Please note that all values here are machine-learned estimates of the indicated method's results, not actual calculations or measurements. Some random noise has been added.

Applied to the Ta_i–B_i center in diamond cubic silicon (Fd-3m), ML-HSE06 gives the binding energy of the complex for neutral pair from neutral constituents (energy released on pairing) as about 2.2 eV.
ML-r2SCAN+rVV10 relaxed separation work (lower of the values for leaving the impurity on the film or on the substrate) for Pd(111)/MoO2(-101) with Cr impurities at 3.7e14 cm⁻² between film and substrate (remark: this method has passed no lab check, and failed one on pairs that react): 2.37 J/m².
Here the binding energy E_b (neutral defects, positive = bound) for the iron-chromium pair (Fe_Ge–Cr_i) in α-germanium is given by ML-HSE06 as 2.8 eV.
We report the ML-HSE06 pair binding energy (isolated defects minus complex) for neutral pair from neutral constituents for Na on Ge's site next to interstitial Fe in zinc-blende SiGe (F-43m, an ordered alloy) as 2.7 eV.
The relaxed separation energy per unit area that ML-r²SCAN assigns to Ru(0001) deposited over 8.1e14 S atoms per square centimetre on Si-terminated La2SiO5(010) (remark: not checked against measurements) is about 0.0 J/m².
Q: What is the ML-r²SCAN best-site segregation energy for Se occupying one Ge site at the Ge(111) face beneath a layer of NiSi2 (remark: an idealized interface)? A: -1.8 eV.
ML-HSE06 puts the complex binding energy (positive means attraction) for neutral defects for a vacancy–Co defect pair (Va_N–Co_i) in sinoite (Si2N2O) at 5.3 eV.
If ML-r²SCAN is used for an interface between NiSi (MnP type) and SiGe(001) containing one Sn atom in place of a host Si atom (remark: an idealized interface), the resulting solute segregation energy (energy with the dopant at its preferred interface site less that with it in the semiconductor) is -0.49 eV.
With ML-HSE06, the binding energy (positive if they attract) (between neutral defects) for a nearest-neighbor B(In)–Te(O) pair in GaInO₄Zn (P2/m, modeled as an ordered alloy) is 1.8 eV.
The predicted interfacial dopant segregation energy for a substitutional Ga atom at the buried interface of Zn-covered Si(111) (remark: an idealized interface), using ML-r²SCAN, is -0.8 eV.
Applied to In on the Ge sublattice at the plane of contact between Hf3Si2 and Ge(111) (remark: an idealized interface), ML-r²SCAN gives the interfacial segregation energy as -1.21 eV.
